Machine-learning estimates, not calculations

According to surrogate DFT-HSE06, a Br atom occupying an As lattice site neighboring H in an interstitial position in zinc-blende gallium monoarsenide (F-43m, no. 216) has an E_bind ((Br_{As}-H_{i})⁺¹ from Br_{As}⁺² + H_{i}⁻¹, positive = bound) of 1.36 eV.
At the estimated DFT-HSE06 level, interstitial F next to interstitial Ga in wurtzite GaN (P63mc) shows an E_bind (neutral defects, positive = bound) of 3.63 eV.
At the ML-predicted DFT-HSE06 level, a Be atom occupying a C lattice site neighboring a S atom occupying a Si lattice site in 4H-carborundum shows an E_bind ((Be_{C}-S_{Si})⁰ from Be_{C}⁻² + S_{Si}⁺², positive = bound) of 3.69 eV.
At the ML-predicted DFT-HSE06 level, Ba on Hf's site next to interstitial O in monoclinic HfO2 (P21/c) shows an E_bind (Fermi level in the middle of the gap, positive = bound) of 0.25 eV.
According to ML-estimated DFT-HSE06, a Nb atom occupying a Sc lattice site neighboring a Sc monovacancy in cubic scandium(III) oxide has an E_bind (neutral defects, positive = bound) of 5.73 eV.
At the ML-predicted DFT-HSE06 level, a F atom occupying an O lattice site neighboring a Ge atom occupying a Si lattice site in sinoite (disilicon dinitride oxide) shows an E_bind (neutral defects, positive = bound) of 1.25 eV.
At the surrogate DFT-HSE06 level, a Na atom occupying a Hf lattice site neighboring a Sc atom occupying a Hf lattice site in hafnium(IV) silicate (HfSiO4) (I41/amd, no. 141) shows an E_bind ((Na_{Hf}-Sc_{Hf})⁰ from Na_{Hf}⁺¹ + Sc_{Hf}⁻¹, positive = bound) of 0.55 eV.
At the ML-DFT-HSE06 level, interstitial H next to interstitial Li in zinc-blende CdTe (F-43m) shows an E_bind (neutral defects, positive = bound) of 1.05 eV.
At the estimated DFT-HSE06 level, a F atom occupying an O lattice site neighboring a Sb atom occupying a Zn lattice site in wurtzite zinc monoxide shows an E_bind ((F_{O}-Sb_{Zn})⁰ from F_{O}⁺¹ + Sb_{Zn}⁺¹ + 2 e⁻, positive = bound) of 0.24 eV.
According to surrogate DFT-HSE06, a B atom occupying a Si lattice site neighboring Cr in an interstitial position in alpha-quartz silicon(IV) oxide has an E_bind (Fermi level at the conduction band minimum, positive = bound) of 0 eV.
At the ML-predicted DFT-HSE06 level, C in an interstitial position neighboring vanadium in an interstitial position in ceria (cerium(IV) oxide) shows an E_bind ((C_{i}-vanadium_{i})⁺⁷ from C_{i}⁺⁴ + vanadium_{i}⁺³, positive = bound) of -1.17 eV.
According to ML-estimated DFT-HSE06, an I substitutional neighboring an In substitutional in diamond cubic elemental silicon (Fd-3m, no. 227) has an E_bind ((I_{Si}-In_{Si})⁺² from I_{Si}⁺³ + In_{Si}⁻¹, positive = bound) of 1.81 eV.
According to estimated DFT-HSE06, Na on Zr's site next to a vacancy of Zr in monoclinic ZrO2 (P21/c) has an E_bind (Fermi level at the conduction band minimum, positive = bound) of -1.45 eV.
According to surrogate DFT-HSE06, a W atom occupying an In lattice site neighboring Cr in an interstitial position in indium gallium zinc oxide (InGaZnO4) (P2/m, no. 10) (ordered alloy structure) has an E_bind (Fermi level at the valence band maximum, positive = bound) of -2.12 eV.
According to ML-estimated DFT-HSE06, a F substitutional neighboring a F substitutional in carbon (C) (Fd-3m, no. 227) has an E_bind ((F_{C}-F_{C})⁺² from F_{C}⁺¹ + F_{C}⁺¹, positive = bound) of 5.13 eV.
According to ML-predicted DFT-HSE06, a N monovacancy neighboring a Si monovacancy in β-trisilicon tetranitride has an E_bind ((V_{N}-V_{Si})⁰ from V_{N}⁺¹ + V_{Si}⁻¹, positive = bound) of 3.63 eV.
At the ML-estimated DFT-HSE06 level, B on Al's site next to Ti on Al's site in alpha-Al2O3 (R-3c) shows an E_bind ((B_{Al}-Ti_{Al})⁻³ from B_{Al}⁻² + Ti_{Al}⁻¹, positive = bound) of 0.2 eV.
According to surrogate DFT-HSE06, Re on Mg's site next to interstitial Cr in MgO (Fm-3m) has an E_bind (neutral defects, positive = bound) of 1.33 eV.
At the estimated DFT-HSE06 level, a Ga atom occupying an Al lattice site neighboring a Se atom occupying a N lattice site in wurtzite aluminium nitride shows an E_bind (Fermi level at the conduction band minimum, positive = bound) of 0.48 eV.
At the ML-DFT-HSE06 level, a Sn monovacancy neighboring Ni in an interstitial position in rutile tin(IV) oxide (P42/mnm, no. 136) shows an E_bind ((V_{Sn}-Ni_{i})⁻¹ from V_{Sn}⁻² + Ni_{i}⁺¹, positive = bound) of 4.94 eV.
At the ML-DFT-HSE06 level, a Hf atom occupying a Mo lattice site neighboring a W atom occupying a Mo lattice site in 2H-molybdenum(IV) sulfide (P63/mmc, no. 194) shows an E_bind ((Hf_{Mo}-W_{Mo})⁻² from Hf_{Mo}⁻² + W_{Mo}⁰, positive = bound) of -0.1 eV.
At the ML-DFT-HSE06 level, Al on B's site next to Zr on B's site in h-BN (P63/mmc) shows an E_bind (neutral defects, positive = bound) of 0.58 eV.
According to estimated DFT-HSE06, a Cl atom occupying an O lattice site neighboring a Sr atom occupying a Ga lattice site in beta-gallia has an E_bind (neutral defects, positive = bound) of 3.83 eV.
According to ML-estimated DFT-HSE06, Na in an interstitial position neighboring the S self-interstitial in 2H-tungsten(IV) sulfide has an E_bind ((Na_{i}-S_{i})⁰ from Na_{i}⁺¹ + S_{i}⁻¹, positive = bound) of 0.67 eV.